Answer: the room-temperature ML-estimated elastic stiffness constant C44 of V0.9W0.1 is 49.9 GPa. Answer: the room-temperature ML-estimated energy gap of Sr1.35Ca0.001F0.649I is 2.1 electron volts. Answer: the room-temperature ML-estimated linear thermal expansivity of RhYb6 is 32 10⁻⁶/K. Answer: the room-temperature ML-estimated phonon thermal conductivity of SnCdSb2 is 2.96 W/(m K). Answer: the room-temperature ML-estimated elastic stiffness constant C44 of Mg0.01Ar0.99 is 1.10 GPa. Answer: the room-temperature ML-estimated Debye temperature of Mg0.8Zn0.2As2Cd2 (P-3m1) is 210 K. Answer: the room-temperature ML-estimated bulk modulus K of Rb2GeH6 is 11.2 GPa. Answer: the room-temperature ML-estimated energy gap of Mn0.05Si0.95 is 0.9 electron volts. Answer: the room-temperature ML-estimated energy gap of Gd0.84Sc1.16Se3 is 2.0 electron volts. Answer: the room-temperature ML-estimated energy gap of MoSr2O5 is 4.1 electron volts. Answer: the room-temperature ML-estimated energy gap of GaP0.6Sb0.4 is 1.3 electron volts. Answer: the room-temperature ML-estimated energy gap of BiRbTe4 (P4/nbm) is 0.09 electron volts.